Machine-learning estimates, not calculations

P-62m TaN(10-10) on I-42d CuInSe2(103); ML-predicted r2SCAN+rVV10 (remark: this method failed a lab check: work of separation); work of separation 2.54 J/m²
P6_3/mmc InGaO3(11-20) on Pm-3m CsBr(100); ML-predicted r2SCAN+rVV10; work of separation 0.5 J/m²
P4/mbm Nb3Si2(100) on P2_13 RuSi(100); ML-predicted r2SCAN+rVV10 (remark: this method failed a lab check: work of separation); work of separation 4.35 J/m²
Pnma Ni2Si(101) on R-3m Ge4As2Te7(0001); ML-predicted r2SCAN+rVV10 (remark: this method failed a lab check: work of separation); work of separation 1.35 J/m²
I4/mmm TaNi2(110) on Pm-3m NbIr3(100); ML-predicted r2SCAN+rVV10; work of separation 5.48 J/m²
P21/c Sr2B2O5(101) on P21/c TaON(100); ML-predicted r2SCAN+rVV10; work of separation 0.67 J/m²
P-3m1 SiTe2(01-11) on P-3m1 PtSe2(0001); ML-predicted r2SCAN+rVV10; work of separation 0.26 J/m²
Li(110) in contact with MnP-type PtSi(011); ML-predicted r2SCAN+rVV10 (remark: this method has passed no lab check, and failed one on pairs that react); work of separation 2.46 J/m²